## Ge8ON10 in No. 166, (0001)-oriented surface
ML-DFT-r2SCAN results
valence band maximum below the vacuum level: 7.1 eV

## MgZn2TeSe2 in No. 4, (001)-oriented surface
ML-r²SCAN+rVV10 results
valence band maximum below the vacuum level: 6.1 eV

## RbLa4AlTiTa4O20 in P-1, (001) surface
ML-DFT-r2SCAN results
valence band maximum below the vacuum level: 5.3 eV

## RbCuCoO2 in No. 4, (10-1)-oriented surface
ML-r²SCAN+rVV10 results
valence band maximum below the vacuum level: 2.6 eV

## BaZrO3 (barium zirconate) in No. 148, (0001)-oriented surface
ML-DFT-r2SCAN results
valence band maximum below the vacuum level: 3.1 eV

## Cr2(TeO3)3 in No. 165, (01-13)-oriented surface
ML-r²SCAN+rVV10 results
valence band maximum below the vacuum level: 5.1 eV

## NaBiO2 in No. 15, (010)-oriented surface
ML-DFT-r2SCAN results
valence band maximum below the vacuum level: 4.3 eV

## Sr4Te3O in No. 31, (100)-oriented surface
ML-r²SCAN+rVV10 results
valence band maximum below the vacuum level: 4.4 eV

## Na2Cu2GeSe4 in No. 42, (001)-oriented surface
ML-DFT-r2SCAN results
valence band maximum below the vacuum level: 3.4 eV

## SbV3O9 in No. 11, (001)-oriented surface
ML-DFT-r2SCAN results
valence band maximum below the vacuum level: 7.5 eV

## Bi2WO6 (bismuth tungstate) in No. 31, (010)-oriented surface
ML-DFT-r2SCAN results
valence band maximum below the vacuum level: 6.8 eV

## La2GeCl2 in No. 164, (0001)-oriented surface
ML-r²SCAN+rVV10 results
valence band maximum below the vacuum level: 4.5 eV

## BaSn(SO4)2 in No. 147, (01-12)-oriented surface
ML-DFT-r2SCAN results
valence band maximum below the vacuum level: 6.7 eV

## CdMo2Se4F in No. 59, (001)-oriented surface
ML-DFT-r2SCAN results
valence band maximum below the vacuum level: 5.3 eV

## Bi3ScO6 in No. 148, (21-34)-oriented surface
ML-DFT-r2SCAN results
valence band maximum below the vacuum level: 4.7 eV

## CsCrO2F3 in Imma, (011) surface
ML-r²SCAN+rVV10 results
valence band maximum below the vacuum level: 7.2 eV

## Gd(SH)S in No. 11, (11-1)-oriented surface
ML-r²SCAN+rVV10 results
valence band maximum below the vacuum level: 5.9 eV

## Cs2YTe in No. 55, (100)-oriented surface
ML-DFT-r2SCAN results
valence band maximum below the vacuum level: 2.0 eV

## Ca2BiTaO6 in No. 36, (100)-oriented surface
ML-DFT-r2SCAN results
valence band maximum below the vacuum level: 5.9 eV

## Mg4HgBe2ZnSb16 in No. 23, (123)-oriented surface
ML-r²SCAN+rVV10 results
valence band maximum below the vacuum level: 4.8 eV

## Rb6PbMgSc4Se12 in No. 2, (100)-oriented surface
ML-DFT-r2SCAN results
valence band maximum below the vacuum level: 4.3 eV

## ZnIr2S4 in C2/m, (10-1) surface
ML-DFT-r2SCAN results
valence band maximum below the vacuum level: 5.1 eV

## K7Zn4InSe8 in No. 6, (021)-oriented surface
ML-r²SCAN+rVV10 results
valence band maximum below the vacuum level: 3.8 eV

## CaHf4N6 in No. 10, (001)-oriented surface
ML-DFT-r2SCAN results
valence band maximum below the vacuum level: 1.8 eV

## Hg2TeO4 in No. 15, (100)-oriented surface
ML-DFT-r2SCAN results
valence band maximum below the vacuum level: 6.7 eV

## LiCuAsO4 in No. 14, (110)-oriented surface
ML-DFT-r2SCAN results
valence band maximum below the vacuum level: 6.6 eV

## AgCl (silver chloride) in No. 194, (20-21)-oriented surface
ML-DFT-r2SCAN results
valence band maximum below the vacuum level: 6.3 eV

## BiTcSe in No. 198, (210)-oriented surface
ML-DFT-r2SCAN results
valence band maximum below the vacuum level: 4.5 eV

## HfBi7SbS7O4 in No. 72, (011)-oriented surface
ML-DFT-r2SCAN results
valence band maximum below the vacuum level: 4.8 eV

## CaZnSiO4 in No. 62, (100)-oriented surface
ML-DFT-r2SCAN results
valence band maximum below the vacuum level: 4.6 eV

## Na2Mg3Br8 in No. 166, (01-12)-oriented surface
ML-DFT-r2SCAN results
valence band maximum below the vacuum level: 7.1 eV

## Tl2TiHf3O9 in No. 176, (10-10)-oriented surface
ML-DFT-r2SCAN results
valence band maximum below the vacuum level: 5.9 eV